Learned estimates of DFT results for possibly hypothetical materials (not calculations).

compound & space group & functional & direct absorption onset at α = 1 μm⁻¹ [eV] \\
\hline
RbHg3Cl7 & C2/m & ML-r2SCAN+rVV10 shifted to the HSE06 gap & 3.9 \\
C12H10BrPdN2O2 & P-1 & ML-r2SCAN+rVV10 shifted to the HSE06 gap & 2.8 \\
Rb2NaMgI4 & P2/m & ML-r2SCAN+rVV10 shifted to the HSE06 gap & 3.5 \\
LaBiCd2O6 & Pnnm & ML-r2SCAN shifted to the HSE06 gap & 2.7 \\
Cs5OICl2 & P4/mmm & ML-r2SCAN+rVV10 shifted to the HSE06 gap & 2.9 \\
Ba2MgCu2HgO6 & P4/mmm & ML-r2SCAN shifted to the HSE06 gap & 2.7 \\
BaMnBP2O8(OH)2 & C2/c & ML-r2SCAN+U shifted to the HSE06 gap & 3.6 \\
Ba2Na2TeSF2 & P4mm & ML-r2SCAN shifted to the HSE06 gap & 3.5 \\
LaMoO4F & P-1 & ML-r2SCAN shifted to the HSE06 gap & 5.6 \\
Zr3WN6 & Cmc2_1 & ML-r2SCAN shifted to the HSE06 gap & 3.0 \\
Cs3RaTa3NbF25 & P2_1/m & ML-r2SCAN shifted to the HSE06 gap & 7.2 \\
CaZnIrO5 & C2/c & ML-r2SCAN shifted to the HSE06 gap & 1.6 \\